Machine-learning estimates:

Rb$_{5}$AlBSe$_{3}$S$_{16}$ (space group Pnc2) was studied in ML-r2SCAN+rVV10, where its estimated band gap equals 1.7 eV.
melt-quenched amorphous S-As-Ge-Ga (36 at.% As, 16 at.% Ge and 10 at.% Ga, balance S) was studied in ML-HSE06 (remark: a learned potential made the glass), where its estimated gap without tail states equals 2.0 eV.
VRh3 on InGaP2(110) was studied in ML-r²SCAN, where its interface energy equals 0.0 J/m².
Within ML-r²SCAN, EuNb$_{4}$Bi$_{2}$O$_{14}$F (space group C2/m) (remark: without LO-TO splitting) is found to have a top optical phonon of 886 cm⁻¹.
a-Si0.51La0.25Ca0.18Al0.06O0.885N0.52 was studied in ML-r2SCAN+rVV10 (remark: a learned potential made the glass), where its density equals 4.0 g/cm³.
Ba$_{6}$RhPdAu$_{2}$ (space group R3) was studied in ML-r²SCAN, where its energy of formation equals -0.5 eV per atom.
Within ML-HSE06+SOC, the Ga$_{0.4375}$Al$_{0.5625}$P–Ga$_{0.4375}$In$_{0.5625}$As heterointerface on a (001) InP substrate (remark: this method failed a lab check) is found to have an electron barrier from the first layer into the second of -0.4 eV.
a (10-10)-oriented Zr$_{8}$BeB$_{7}$Bi$_{4}$ surface (space group P-6m2) was studied in ML-RPBE, where its adsorption energy of CH3 by RPBE equals 0.1 eV.